This document contains no calculations or measurements, only machine-learned estimates of what each named method would give. Some random noise has been added.

In the estimated r2SCAN description of an extra Zn atom between lattice sites at the interface between IrSn (relaxed from COD 1522618) and Si(001) (remark: an idealized interface), the segregation energy (negative when the best interface site is more stable than a site inside the semiconductor) is about -1.9 eV.
Within the estimated HSE06 approximation, the pairwise binding energy for one W atom in an interstitial position paired with a single Cl atom replacing C at nearest-neighbour distance in SiC (P63mc) (remark: all defects neutral) takes the value 1.61 eV.
For reference, the estimated r2SCAN segregation energy (energy change on moving the dopant from inside the semiconductor to its most stable interface site) for B on the Si sublattice at the interface of amorphous Y0.6B0.4O1.5 on Si(001) (remark: an idealized interface; a learned potential made the glass) is -0.17 eV.
Question: For one S atom in an interstitial position at the interface of Hf5Si3 on Ge(111) (remark: an idealized interface), what is the segregation energy (energy change on moving the dopant from inside the semiconductor to its most stable interface site) in estimated r2SCAN? Answer: -4.8 eV.
Property: binding energy (drop in energy from two distant neutral defects to one neutral pair); system: the nearest-neighbour pair of interstitial Na and a single Pd interstitial in SiGe, ordered as zinc blende (the real alloy is random); estimated HSE06 value: 1.43 eV.
The entry for the 1NN complex of an extra Mn atom between lattice sites with a single F interstitial in monoclinic ZrO2 records the estimated HSE06 pair binding energy (energy of the isolated neutral defects minus that of the neutral pair) as 4.28 eV.
Estimated segregation energy per atom (most stable interface position minus a position inside the semiconductor) for an extra O atom between lattice sites at the interface of SiGe(110) with an overlayer of TiRh3 (remark: an idealized interface) (estimated r2SCAN): -0.3 eV.
Note that the estimated r2SCAN+rVV10 impurity-modified work of separation for TiC(001) (rock salt structure) covered first with an amount of B equivalent to 2/3 ML and then with CoAl(110) (remark: this method has passed no lab check, and failed one on pairs that react) is 3.80 J/m2.
We consider the nearest-neighbour pair of the Ti interstitial and a single Zr atom replacing Si in Si (Fd-3m), for which the estimated HSE06 pair binding strength (energy by which the neutral pair lies below its separate neutral constituents) is 1.2 eV.
In the estimated r2SCAN+rVV10 description of Tl(0001) bonded to molybdenum disilicide-type MoSi2(101) with 4.2 N atoms per square nanometre in between (remark: this method has passed no lab check, and failed one on pairs that react), the relaxed adhesion energy (work per area to split the interface, minimized over which surface keeps the impurity) is about 1.3 J/m2.
Density functional theory with estimated HSE06 puts the defect-pair binding energy for one Li atom in place of a host W atom as a nearest neighbour of the Cu adatom in monolayer WS2 (remark: all defects neutral) at 2.6 eV.
For a system consisting of RuAl(110) deposited over a sheet density of 1.1e15 Mg atoms per cm² on Re-ended ReB2(0001) (rhenium diboride structure) (remark: this method has passed no lab check, and failed one on pairs that react), the estimated r2SCAN+rVV10 work of separation (relaxed separated slabs minus the joined interface, per unit area, with the impurity on its preferred side) is 2.9 J/m².
For Bi on a host lattice site at the interface of Si(001) with an overlayer of TiPt3 (remark: an idealized interface), the interface segregation energy (lowest-energy interface site minus semiconductor bulk site) at the estimated r2SCAN level of theory is -0.5 eV.
Estimated HSE06 puts the defect-defect binding energy for Be at a site normally held by W next to Br occupying one Se site in WSe2 (P63/mmc) (remark: all defects neutral) at 2.0 eV.
